These calculated values have been blurred a little, so none is exact

compound & symmetry & system & functional & remark & result \\
\hline
polar orthorhombic HfO2 & - & Ti on the Hf site & approximate HSE06 & the host may rearrange around Ti_Hf(+2) & (+2/+1) level measured from the valence band maximum 0.71 eV \\
4H-SiC & P63mc & F on C's site next to P on C's site & approximate HSE06 & F_C–P_C(+4) may not be converged & ε(+4/+2) referenced to the valence band edge 0.19 eV \\